NaCl (001) covered by Ag (001) by ML-r2SCAN+rVV10 (remark: this method failed a lab check) → reversible work per unit area to separate the interface into two free surfaces 0.38 J m-2
Fe(110) on YTaO4(010) (M′-fergusonite structure) by ML-r2SCAN+rVV10 (remark: this method failed a lab check) → reversible work per unit area to separate the interface into two free surfaces 1.15 J m-2
NiGe (210) covered by Ir (001) by ML-r2SCAN+rVV10 (remark: this method failed a lab check) → reversible work per unit area to separate the interface into two free surfaces 3.86 J m-2
Mo2N (001) covered by Fe (110) by ML-r2SCAN+rVV10 (remark: this method failed a lab check) → reversible work per unit area to separate the interface into two free surfaces 3.91 J m-2
Ta-ended Ta2N (10−11) covered by La (111) by ML-r2SCAN+rVV10 (remark: this method failed a lab check) → reversible work per unit area to separate the interface into two free surfaces 3.25 J m-2
W(110) on TaN(001) (rock salt structure) by ML-r2SCAN+rVV10 (remark: this method failed a lab check) → reversible work per unit area to separate the interface into two free surfaces 3.99 J m-2
Mo-ended Mo3Si (001) covered by Zn (0001) by ML-r2SCAN+rVV10 (remark: this method failed a lab check) → reversible work per unit area to separate the interface into two free surfaces 2.70 J m-2
Pt2Si (112) covered by Ba (110) by ML-r2SCAN+rVV10 (remark: this method failed a lab check) → reversible work per unit area to separate the interface into two free surfaces 2.48 J m-2